| compound | method | remark | ideal work of separation (W_sep) [J/m2] |
|---|---|---|---|
| P63/mmc Re(0001) on I-42d MgGeP2(001) | ML-r2SCAN+rVV10 | this method failed a lab check | 3.12 |
| Sn(101)/Ti2GaN(0001) | ML-r2SCAN+rVV10 | this method failed a lab check | 3.32 |